Approximate values from a learned model (not first-principles results):

compound	space group	system	method	remark	result
In<sub>0.25</sub>Ga<sub>0.75</sub>As<sub>0.3125</sub>Sb<sub>0.6875</sub>/Ga<sub>0.9375</sub>Al<sub>0.0625</sub>Sb heterojunction on a (001) InAs substrate	-	-	ML-HSE06 + SOC	this method failed a lab check	electron barrier from the first layer into the second 0.4 eV
elemental iron	No. 229	Nb in dilute solid solution	ML-r2SCAN	-	heat of solution from its element 0.2 eV